Formula & Symmetry & Theory & Conduction spin splitting coefficient α [eV Å] \\
\hline
Bi$_{3}$FO$_{14}$Te$_{5}$ & P2$_{1}$, monoclinic & ML-r2SCAN+SOC & 0.3553 \\
Cd$_{2}$KLaS$_{6}$ & P2$_{1}$/c, monoclinic & ML-r2SCAN+SOC & 0.0000 \\